According to ML-r²SCAN, Y2Ni3Ga in R-3m has a maximum plasma energy ħω_p of 5.06 eV.

According to ML-r2SCAN+rVV10, Mg8Al3P5S4N14 in Pc has a V/N of 12.8 Å³ per atom.